Calculated results with some random noise added

compound; symmetry; system; method; remark; result
Cu2O; -; Al(i) [+1], cuprite; approximate HSE06; "The r2SCAN search in the smaller supercell gave a path whose top lies 0.6 eV above this path's highest saddle in that same cell; r2SCAN's barrier changed by +0.35 eV from the smaller supercell to the larger, so it may not be converged in the cell's size; In r2SCAN a form with the displaced host atom further from the guest, or the host further rearranged, lies up to 0.2 eV below the lowest compact form"; rate-limiting migration barrier (in all three dimensions) 0.95 eV
ferroelectric orthorhombic HfO2; -; Al_Hf-Mg_Hf complex; approximate HSE06; "the host may rearrange around Al_Hf–Mg_Hf(0); the host may rearrange around Mg_Hf(0)"; complex binding energy for total charge 0 1.26 eV
bixbyite Y2O3; -; F_O-Hf_Y complex; approximate HSE06; -; binding energy evaluated at mid-gap -0.33 eV
baddeleyite (ZrO2); -; Nb on the Zr sublattice as a nearest neighbour of Mg on the Zr sublattice; approximate HSE06; -; ε(-1/-2) referenced to the valence band edge 4.1 eV
ZrSiO4; I41/amd; La on Zr's site next to N on O's site; approximate HSE06; "La_Zr–N_O(+5) may not be converged; the host may rearrange around La_Zr–N_O(+5); N_O(+5) can rearrange into a lower defect; N_O(+5) may not be converged; the host may rearrange around N_O(+5)"; binding energy for E_F pinned at the valence band's top 0.88 eV
α-Al2O3; -; C_O-Si_Al pair; approximate HSE06; -; neutral complex dissociation energy 5.73 eV
LiTaO3; R3c; Ga on interstitial sites with charge +3, rhombohedral; approximate r2SCAN; -; diffusion barrier (within the (0 0 1) plane) 2.45 eV
wurtzite AlN; -; +2 state of the interstitial Be atom; approximate r2SCAN; The lowest form's or the saddle's largest moves, in the smaller cell and then in HSE06, add up to over 0.8 Å, so HSE06's value is less sure; kinetic barrier to long-range diffusion (within the (0 0 1) plane) 1.36 eV
silicon; -; gallium in place of one silicon atom paired with a Se_Si substitution; approximate HSE06; -; binding energy (attraction positive) for Ga_Si(-1) + Se_Si(+1) → Ga_Si–Se_Si(0) 0.89 eV
zinc-blende GaAs; F-43m; sulfur atom occupying an arsenic site beside nitrogen replacing an arsenic atom; approximate HSE06; -; pair binding energy for a Fermi level at the valence band's top -0.12 eV
α-quartz SiO2; -; S_O substitution beside substitutional C on the Si sublattice; approximate HSE06; C_Si–S_O can rearrange into a lower defect; position of the 0/-1 level above the VBM 7.09 eV
rutile SnO2; P42/mnm; Ga on the Sn sublattice immediately neighbouring a single F atom replacing O; approximate HSE06; -; binding energy of the pair in charge state 0 0.91 eV
β-Si3N4; -; O at a site normally held by N as a nearest neighbour of a single C atom replacing N; approximate HSE06; -; defect-pair binding energy for C_N(0) + O_N(+1) → C_N–O_N(+1) -0.48 eV
zinc-blende InP; F-43m; 1NN complex of one Cd atom in place of a host In atom with substitutional Zn on the In site; approximate HSE06; Cd_In–Zn_In(-1) may not be converged; ε(-1/-2) measured down from the conduction band edge 1.25 eV
wurtzite GaN; P63mc; C on Ga's site next to In on Ga's site; approximate HSE06; -; depth of the +2/+1 level below the CBM 2.68 eV
In0.5Ga0.5As, with In and Ga in alternate (001) planes (the real alloy is mostly random); -; Si on In's site next to Te on As's site; approximate HSE06; -; binding energy, neutral complex from neutral partners -0.22 eV
HfZrO4; Pc; W on the Hf site beside a Sr atom occupying a Hf site, an ordered alloy; approximate HSE06; -; transition level below conduction band (0/-1) 2.3 eV
sinoite (Si2N2O); -; one Al atom in place of a host Si atom with Al at a site normally held by Si as its nearest neighbour; approximate HSE06; -; charge transition level (0/-1) below the conduction band minimum 5.92 eV
AlAs; F-43m; In_Al–V_Al complex [-3], zinc-blende; approximate r2SCAN; -; diffusion barrier (in all three dimensions) 1.7 eV
wurtzite ZnO; P63mc; nearest-neighbor pair of an extra, interstitial Li atom and N at an O site; approximate HSE06; -; E_B (neutral) 1.5 eV
β-Ga2O3; C2/m; first-neighbour pair formed by Cl on the O sublattice and Li occupying one Ga site; approximate HSE06; -; pair binding energy (Cl_O(+1) + Li_Ga(-1) → Cl_O–Li_Ga(0)) 1.37 eV
zinc-blende GaP; F-43m; Zn_Ga-V_P complex; approximate HSE06; v_P can rearrange into a lower defect; binding energy (positive if they attract) (Zn_Ga(-1) + v_P(+1) → Zn_Ga–v_P(0)) 0.95 eV
beta-SiC; -; Al on the Si site paired with an Al_Si substitution; approximate HSE06; Al_Si(0) may not be converged; association energy for Al_Si(0) + Al_Si(0) → Al_Si–Al_Si(0) 0.04 eV
C-type Sc2O3; -; first-neighbour pair formed by a single N atom replacing O and F occupying one O site; approximate HSE06; -; ε(0/-1) − E_V 5.65 eV
MgO; Fm-3m; V_Mg vacancy beside Ga on the Mg site; approximate HSE06; -; +2/+1 ionization level above the VBM 0.35 eV
bulk hexagonal BN; -; C on the N site next to a vacant B site; approximate HSE06; "C_N–v_B(0) can rearrange into a lower defect; C_N–v_B can rearrange into a lower defect; v_B can rearrange into a lower defect"; E_B (neutral) 2.4 eV